Values estimated by a neural network for known or invented materials (not simulated directly)

With ML-DFT (r2SCAN), we obtain for the (201) surface plane of monoclinic Zr$_{2}$Ta$_{2}$C$_{3}$ (zirconium tantalum carbide) [C2/m] a specific surface energy of 2.5 J m-2.
With ML-DFT (r2SCAN), we obtain for the (100) surface plane of cubic CaNbF$_{7}$ (calcium niobium fluoride) [Pa$\bar{3}$] a specific surface energy of 0.3 J m-2.
With ML-r2SCAN+rVV10, we obtain for the (001) surface plane of tetragonal NdOsSi (neodymium osmium silicide) [P4/nmm] a specific surface energy of 0.7 J m-2.
Calculations on the (11-23) surface of Sc2Ga3 [R-3m] with ML-r2SCAN+rVV10 yield a specific surface energy of 1.3 J m-2.
With ML-DFT (r2SCAN), we obtain for the (21$\bar{3}$4) surface plane of rhombohedral AgInS$_{2}$ (silver indium sulfide) [R$\bar{3}$m] a specific surface energy of 0.4 J m-2.
With ML-r2SCAN+rVV10, we obtain for the (114) surface of Ga2BiTe [I41/amd] a specific surface energy of 0.5 J m-2.
Calculations on the (001) surface plane of orthorhombic KNa$_{2}$NpO$_{4}$ (potassium sodium neptunium oxide) [Fmmm] with ML-DFT (r2SCAN) yield a specific surface energy of 0.6 J m-2.
With ML-r2SCAN+rVV10, we obtain for the (001) surface plane of tetragonal Th$_{2}$BaP$_{2}$Se$_{2}$ [I$\bar{4}$] a specific surface energy of 0.8 J m-2.
Calculations on the (001) surface of Cs2CeHgH4Br2 [P21/m] with ML-r2SCAN+rVV10 yield a specific surface energy of 0.2 J m-2.
With ML-r2SCAN+rVV10, we obtain for the (01$\bar{1}$2) surface plane of rhombohedral Sc [R$\bar{3}$c] a specific surface energy of 1.4 J m-2.
Calculations on the (110) surface plane of tetragonal CuTa$_{5}$ScCsTe$_{5}$ [P$\bar{4}$] with ML-DFT (r2SCAN) yield a specific surface energy of 0.3 J m-2.
With ML-DFT (r2SCAN), we obtain for the (0001) surface plane of rhombohedral intermetallic Mg$_{2}$RhY$_{3}$ [R$\bar{3}$m] a specific surface energy of 0.9 J m-2.
With ML-DFT (r2SCAN), we obtain for the (210) surface of TiSn [Pnma] a specific surface energy of 0.8 J m-2.
With ML-r2SCAN+rVV10, we obtain for the (10$\bar{2}$) surface plane of monoclinic KGa$_{2}$I$_{3}$ (potassium gallium iodide) [P2$_{1}$/m] a specific surface energy of 0.2 J m-2.
With ML-DFT (r2SCAN), we obtain for the (010) surface plane of triclinic YTaO$_{4}$ (yttrium tantalum oxide) [P$\bar{1}$] a specific surface energy of 1.0 J m-2.
With ML-DFT (r2SCAN), we obtain for the (01$\bar{1}$8) surface plane of rhombohedral AgAu$_{31}$S$_{16}$ (silver gold sulfide) [R$\bar{3}$m] a specific surface energy of 0.5 J m-2.